Surrogate-model predictions

When the phosphorus–vacancy complex (P_Cu–V_Cu) in cuprite cuprous oxide is calculated with surrogate HSE06, the binding energy for P_Cu⁰ + V_Cu¹⁻ -> (P_Cu-V_Cu)¹⁻ (positive if bound) is 0.32 eV.

When the nitrogen–oxygen complex (Nᵢ–Oᵢ) in zinc-blende GeSi [No. 216] (an ordered alloy) is calculated with ML-estimated HSE06, the binding energy for Nᵢ⁰ + Oᵢ⁰ -> (Nᵢ-Oᵢ)⁰ (positive if bound) is 0.83 eV.

We ran surrogate HSE06 on the rhenium–zirconium complex (Re_Sc–Zr_Sc) in bixbyite scandium oxide and found that its binding energy for Re_Sc¹⁻ + Zr_Sc⁰ -> (Re_Sc-Zr_Sc)¹⁻ (positive if bound) is 0.78 eV.

When the potassium–silicon complex (Kᵢ–Siᵢ) in silicon-I is calculated with ML-estimated HSE06, the binding energy for Fermi level at the conduction band minimum (positive if bound) is 1.2 eV.

When the antimony–vacancy complex (Sb_Al–V_O) in θ-alumina [No. 12] is calculated with surrogate HSE06, the binding energy for neutral pair from neutral constituents (positive if bound) is 1.83 eV.

We ran ML-predicted HSE06 on the indium–sodium complex (In_Sn–Na_Sn) in α-tin monoxide [No. 129] and found that its binding energy for In_Sn¹⁻ + Na_Sn¹⁻ + 2 h⁺ -> (In_Sn-Na_Sn)⁰ (positive if bound) is 0.14 eV.

When interstitial N next to interstitial O in monoclinic ZrO2 [P21/c] is calculated with ML-estimated HSE06, the binding energy for Nᵢ⁰ + Oᵢ⁰ -> (Nᵢ-Oᵢ)⁰ (positive if bound) is 1.22 eV.

We ran ML-estimated HSE06 on O on N's site next to Zr on Al's site in wurtzite AlN [P63mc] and found that its binding energy for O_N¹⁺ + Zr_Al⁰ -> (O_N-Zr_Al)¹⁺ (positive if bound) is 0.37 eV.